ML-r²SCAN+rVV10 predicts that a (001) slab of C₂₀H₂₆O₁₆Ca₂ (P1̄) (from the bulk band edges) has an E_vac − E_VBM of 6.0 eV. ML-HSE06 gives a (001) slab of Sr₃GeO (Pnma) (from the bulk band edges) an E_vac − E_VBM of 1.8 eV. ML-HSE06 predicts that the (10-11) surface of SbBr3 (R-3) (from the bulk band edges) has an E_vac − E_VBM of 6.9 eV. ML-HSE06 gives a (022̄1) slab of SrNb₂N₄ (R3̄) (from the bulk band edges) an E_vac − E_VBM of 5.1 eV. ML-HSE06 predicts that the (100) surface of ZnBeSe2 (Pna21) (from the bulk band edges) has an E_vac − E_VBM of 6.3 eV. ML-r2SCAN predicts that the (10-11) surface of AlCr6Rh3O24 (R3) (from the bulk band edges) has an E_vac − E_VBM of 7.5 eV. ML-HSE06 gives a (120) slab of Ba₁₆MoTe₇O₄₀ (P1̄) (from the bulk band edges) an E_vac − E_VBM of 5.4 eV. ML-r²SCAN+rVV10 predicts that a (0001) slab of ThH₂Br₂ (R3̄m) (from the bulk band edges) has an E_vac − E_VBM of 6.7 eV. ML-HSE06 predicts that a (010) slab of SiBAs (Imm2) (from the bulk band edges) has an E_vac − E_VBM of 5.2 eV. ML-HSE06 predicts that the (100) surface of FeF3 (Pm-3m) (from the bulk band edges) has an E_vac − E_VBM of 11.9 eV. ML-HSE06 gives a (100) slab of SiAs₂S₅ (P2₁2₁2₁) (from the bulk band edges) an E_vac − E_VBM of 6.5 eV. ML-HSE06 gives a (110) slab of Ba₄PbSe₅ (I4) (from the bulk band edges) an E_vac − E_VBM of 5.0 eV. ML-r²SCAN+rVV10 predicts that a (100) slab of CsSrBr₃ (Pnma) (from the bulk band edges) has an E_vac − E_VBM of 7.3 eV. ML-r²SCAN+U gives a (112̄8) slab of Ba₃CoAs₂O₉ (P6₃/mmc) (from the bulk band edges) an E_vac − E_VBM of 5.1 eV. ML-HSE06 predicts that a (001) slab of MgMnTi₂O₆ (C2/c) (from the bulk band edges) has an E_vac − E_VBM of 6.0 eV. ML-HSE06 gives a (111) slab of NdSF (P4/nmm) (from the bulk band edges) (remark: 4f levels left out) an E_vac − E_VBM of 5.5 eV. ML-r2SCAN predicts that the (20-1) surface of BaBiBS4 (C2/m) (from the bulk band edges) has an E_vac − E_VBM of 5.6 eV. ML-HSE06 gives a (100) slab of Y₂SnSe₄ (Fd3̄m) (from the bulk band edges) an E_vac − E_VBM of 5.0 eV. ML-r2SCAN gives a (102) slab of BaMnAsF (P4/nmm) (from the bulk band edges) an E_vac − E_VBM of 3.4 eV. ML-r2SCAN gives a (102) slab of Cu₂CdTiS₄ (Pc) (from the bulk band edges) an E_vac − E_VBM of 5.5 eV. ML-HSE06 predicts that a (100) slab of Au₂CuVS₄ (P2₁/c) (from the bulk band edges) has an E_vac − E_VBM of 5.8 eV. ML-r2SCAN predicts that a (110) slab of Pb(P₂S₆)₂ (I4₁/a) (from the bulk band edges) has an E_vac − E_VBM of 6.5 eV. ML-r²SCAN+U gives a (201̄) slab of AlBrO₄ (C2/m) (from the bulk band edges) an E_vac − E_VBM of 8.4 eV. ML-r2SCAN gives a (120) slab of BeWO₄ (P2/c) (from the bulk band edges) an E_vac − E_VBM of 8.3 eV. ML-r²SCAN+U predicts that the (01-15) surface of Ba2La2FeTe2O12 (R-3) (from the bulk band edges) has an E_vac − E_VBM of 4.5 eV. ML-HSE06 gives a (101̄) slab of SrLa₂MoO₆ (P2₁/c) (from the bulk band edges) an E_vac − E_VBM of 3.6 eV. ML-HSE06 gives a (104) slab of K₂Zn₃Ge₂S₈ (P2₁) (from the bulk band edges) an E_vac − E_VBM of 6.4 eV. ML-r2SCAN predicts that a (111) slab of α-Mg₃N₂ (from the bulk band edges) has an E_vac − E_VBM of 3.8 eV. ML-HSE06 gives the (11-2) surface of Cs4Hf2OF12 (P1) (from the bulk band edges) an E_vac − E_VBM of 8.0 eV. ML-HSE06 predicts that a (101̄0) slab of Ba₁₀(PO₄)₆S (P3̄) (from the bulk band edges) has an E_vac − E_VBM of 4.5 eV. ML-HSE06 gives a (102) slab of RbS₂Br₅ (I4/mcm) (from the bulk band edges) an E_vac − E_VBM of 6.5 eV. ML-HSE06 gives a (101) slab of Ba₃Pd₄F₁₉ (P2₁) (from the bulk band edges) an E_vac − E_VBM of 8.6 eV.